Estimates from a network trained on simulations (not calculations):

| Compound | Symmetry | System | Method | Remark | Result |
|---|---|---|---|---|---|
| lithium magnesium zirconium nitride LiMg$_{3}$Zr$_{4}$N$_{8}$ | #115 | - | ML-r²SCAN | - | predicted bandgap 0.0 eV |
| MgHf3Zn8 | P6/mmm | (20-21) surface | ML-r²SCAN | - | work function 4.1 eV |
| magnesium tantalum nitride Mg$_{2}$TaN$_{2}$ | #164 | (0001) surface | ML-r²SCAN | - | H adsorption energy (r2SCAN) -0.7 eV |
| glassy Se$_{46}$As$_{44}$Ag$_{10}$ | - | - | ML-r2SCAN with HSE06's shift | a learned potential made the glass; this method failed a lab check | predicted E$_{g}$ (Tauc) 1.0 eV |
| MgGa$_{2}$Se$_{4}$ bilayer | - | - | ML-r2SCAN+rVV10 | this method failed a lab check | W$_{sep}$ 0.25 J m⁻² |
| Cu$_{3}$Sb$_{2}$Te$_{2}$ | #8 | - | ML-r²SCAN | - | room-temperature resistivity 39 micro-ohm cm |
| tetragonal MnF$_{2}$(100)/monoclinic Hf$_{2}$Te(001) | - | - | ML-r2SCAN+rVV10 | this method failed a lab check | ideal work of separation 1.0 J m⁻² |
| ZrO$_{2}$ covered by largely disordered Lu$_{3}$Nb, with 4.5 O/nm² at the interface | - | - | ML-r²SCAN | a learned potential made the glass; this method failed a lab check | effective gate work function φ$_{m}$,eff 3.5 eV |
| Tm$_{3}$Si$_{2}$GeS$_{6}$I$_{3}$O$_{3}$ | #44 | - | ML-r²SCAN | - | electron band mass 1.0 m_e |
| cesium lanthanum sulfide CsLaS$_{2}$ | #194 | - | ML-r2SCAN+rVV10 | - | effective mass (holes) 1.9 m_e |
| thallium praseodymium telluride TlPrTe$_{4}$ | #125 | (001) surface | ML-r²SCAN | 4f levels left out | ionisation energy 3.7 eV |
| CaCN$_{2}$ | #166 | vacancy-mediated Ca self-diffusion, ion charge: 2, path: the easiest | ML-r2SCAN on a learned potential's paths | - | migration energy barrier 1.3 eV |
| glassy Se$_{56}$Ga$_{20}$Ge$_{17}$S$_{7}$ | - | - | ML-r2SCAN+D3 | a learned potential made the glass | energy of formation -0.4 eV per atom |
| glassy Se$_{73}$As$_{18}$Ga$_{9}$ | - | - | ML-r2SCAN+D3 | a learned potential made the glass | energy of formation -0.1 eV per atom |
| barium manganese antimonide BaMn$_{2}$Sb$_{2}$ | #164 | - | ML-r2SCAN+rVV10 | - | modulus of rigidity 26 GPa |
| Al$_{0.0625}$Ga$_{0.9375}$As$_{0.4375}$Sb$_{0.5625}$/Al$_{0.875}$In$_{0.125}$Sb grown on AlSb(001) | - | - | ML-HSE06 with spin–orbit coupling | this method failed a lab check | conduction-band edge of In$_{0.125}$Al$_{0.875}$Sb above that of Al$_{0.0625}$Ga$_{0.9375}$As$_{0.4375}$Sb$_{0.5625}$ 1.0 eV |